Estimates, from a fitted model

# ML-estimated lattice thermal conductivity [W/(m K)]; ML-estimated room-temperature thermal conductivity [W m⁻¹ K⁻¹]; ML-estimated formation energy [eV atom⁻¹]; ML-estimated volume per atom [Å³]; ML-estimated shear modulus [GPa]
magnesium silver phosphide MgAgP 1.78 2.02 -0.42 17.99 39.0
niobium iron phosphide NbFeP 21.7 11.5 -0.85 12.92 137
CeCd0.7Ge1.6Sb0.4 1.89 2.88 -0.65 23.6 37.2
tetragonal NiSiSb<sub>2</sub> [#129] 6.3 24.2 -0.22 20.2 44.7
zinc gallium selenide Zn<sub>2</sub>Ga<sub>2</sub>Se<sub>5</sub> 4.44 3.26 -0.79 23.4 24.1
gold tin phosphide Au<sub>3</sub>SnP<sub>7</sub> 3.71 3.07 -0.13 19.34 45.7
nickel palladium antimonide NiPdSb<sub>6</sub> 2.07 12.7 -0.23 23.9 34.1
YbAgCo2 4.80 18.4 -0.09 16.46 34.4
Cu<sub>0.01</sub>Bi<sub>1.8</sub>Sb<sub>0.2</sub>Te<sub>2</sub>O 0.65 0.68 -0.51 27.7 18.9
rhombohedral potassium cadmium zinc phosphide K<sub>4</sub>Cd<sub>0.7</sub>Zn<sub>0.3</sub>P<sub>2</sub> [#166] 0.84 1.37 -0.47 35.5 8.4
rhombohedral vanadium tin telluride VSnTe<sub>3</sub> [#148] 1.30 0.94 -0.36 28.2 16.1
tetragonal intermetallic La<sub>2</sub>CoAl<sub>12</sub> [#125] 3.21 22.1 -0.35 18.97 49.7
niobium ruthenium iodide NbRu<sub>2</sub>I 4.21 13.1 -0.21 17.98 45.7
intermetallic Ce<sub>0.7</sub>V<sub>0.3</sub> 2.72 2.82 0.00 26.4 16.3
Cu<sub>0.01</sub>In<sub>2</sub>Te<sub>2</sub>Se 0.92 0.86 -0.49 33.5 12.7
copper indium aluminum telluride CuIn<sub>0.8</sub>Al<sub>0.2</sub>Te<sub>2</sub> 3.63 2.63 -0.36 29.0 20.5
intermetallic Sr<sub>2</sub>EuPb<sub>2</sub> 1.18 1.05 -0.66 36.8 17.1
Ta<sub>0.78</sub>Te<sub>2</sub>Mo<sub>0.22</sub> 2.40 1.89 -0.38 26.3 22.6
tetragonal aluminium monotelluride (AlTe) [#140] 3.71 3.60 -0.50 28.0 18.0
Si<sub>2</sub>Ag<sub>2</sub>Yb 4.07 32.8 -0.36 18.45 43.1
intermetallic Sr<sub>0.96</sub>Rh<sub>3.92</sub>Pt<sub>0.08</sub>Bi<sub>11.94</sub> 0.86 3.57 -0.23 26.3 22.6
barium aluminum oxide Ba<sub>5</sub>Al<sub>2</sub>O<sub>6</sub> 1.43 1.19 -2.80 20.4 31.9
calcium nickel phosphide Ca<sub>0.91</sub>Ni<sub>13.09</sub>P<sub>7</sub> 3.34 13.2 -0.61 12.11 70
Nd0.765Tb0.085Fe4Sb12 1.17 1.51 -0.21 22.3 56